Rough figures, taken from calculations and perturbed at random

With approximate DFT-HSE06, we obtain for a hydrogen–phosphorus defect pair (H_{i}–P_{Si}) in c-Si an association energy for (P_{Si}–H_{i})⁰ formed from P_{Si}⁺ + H_{i}⁻ (isolated defects minus complex) of 0.91 eV.

With approximate DFT-HSE06, we obtain for a germanium–fluorine defect pair (Ge_{Ga}–F_{N}) in wurtzite GaN (#186) an association energy for Fermi energy at mid-gap (isolated defects minus complex) of -1.53 eV.

With approximate DFT-HSE06, we obtain for a carbon–beryllium defect pair (C_{N}–Be_{Al}) in wurtzite AlN (#186) an association energy for (Be_{Al}–C_{N})⁰ formed from Be_{Al}⁰ + C_{N}⁰ (isolated defects minus complex) of 1.17 eV.

Calculations on a vacancy of O next to a vacancy of O in HfO2 (Pca21) with approximate DFT-HSE06 yield an association energy for (V_{O}–V_{O})⁴⁻ formed from V_{O}²⁻ + V_{O}²⁻ (isolated defects minus complex) of 0.6 eV.

With approximate DFT-HSE06, we obtain for a zirconium–fluorine defect pair (Zr_{Sc}–F_{O}) in cubic Sc2O3 an association energy for (F_{O}–Zr_{Sc})²⁺ formed from F_{O}⁺ + Zr_{Sc}⁺ (isolated defects minus complex) of 0.2 eV.

Calculations on Al on Hf's site next to interstitial H in HfZrO4 (Pc) (an ordered alloy) with approximate DFT-HSE06 yield an association energy for (Al_{Hf}–H_{i})⁰ formed from Al_{Hf}⁻ + H_{i}⁺ (isolated defects minus complex) of 0.57 eV.

With approximate DFT-HSE06, we obtain for an indium–indium defect pair (In_{Ga}–In_{Ga}) in zincblende GaAs an association energy for Fermi energy at the valence band edge (isolated defects minus complex) of -0.17 eV.

Calculations on a titanium–oxygen defect pair (Ti_{Si}–O_{C}) in 4H-SiC with approximate DFT-HSE06 yield an association energy for (O_{C}–Ti_{Si})⁻ formed from O_{C}⁰ + Ti_{Si}⁻ (isolated defects minus complex) of 1.86 eV.

Calculations on a tin–beryllium defect pair (Sn_{C}–Be_{C}) in cubic diamond (C) with approximate DFT-HSE06 yield an association energy for (Be_{C}–Sn_{C})⁰ formed from Be_{C}⁰ + Sn_{C}⁰ (isolated defects minus complex) of 5.5 eV.

With approximate DFT-HSE06, we obtain for a hydrogen–vacancy defect pair (H_{i}–V_{Se}) in 2H-WSe2 an association energy for (V_{Se}–H_{i})⁻ formed from V_{Se}⁻ + H_{i}⁰ (isolated defects minus complex) of 1.92 eV.

Calculations on a zirconium–phosphorus defect pair (Zr_{Si}–P_{Si}) in low quartz (SiO2) with approximate DFT-HSE06 yield an association energy for neutral pair from neutral constituents (isolated defects minus complex) of 0.5 eV.

With approximate DFT-HSE06, we obtain for Mg on Zr's site next to Mg on Zr's site in monoclinic ZrO2 (P21/c) an association energy for Fermi energy at the conduction band edge (isolated defects minus complex) of -0.78 eV.

With approximate DFT-HSE06, we obtain for Zn on Ga's site next to a vacancy of Ga in CuAu-I ordered InGaAs2 (P-4m2) (an ordered alloy) (remark: Zn_Ga–v_Ga(-1) can rearrange into a lower defect; Zn_Ga–v_Ga can rearrange into a lower defect; v_Ga can rearrange into a lower defect) an association energy for Fermi energy at the valence band edge (isolated defects minus complex) of -0.16 eV.

Calculations on a tin–chlorine defect pair (Sn_{Ga}–Cl_{O}) in monoclinic Ga2O3 with approximate DFT-HSE06 yield an association energy for Fermi energy at mid-gap (isolated defects minus complex) of -0.47 eV.

Calculations on a vacancy–aluminum defect pair (V_{O}–Al_{Si}) in zircon (ZrSiO4) with approximate DFT-HSE06 yield an association energy for (Al_{Si}–V_{O})²⁻ formed from Al_{Si}⁻ + V_{O}⁻ (isolated defects minus complex) of -0.53 eV.